# Properties predicted by machine learning for materials that may not exist

Rh2Si in contact with BP(001) / ML-DFT-r2SCAN / energy per unit interface area: 1.21 J/m²